Estimates, from a fitted model

Table. ML-estimated band gap energy [eV].
Cd5GeS10Sc2 | 2.4
LuAgCl4 | 5.0
Br3EuK | 3.0
Na2.9K0.1Fe2Se4 | 1.0
B5Cd4KS12 | 2.9
InLi5Se4 | 2.9
La0.04Y0.96ZnO3 | 3.9
GaGe2BiS5 | 1.8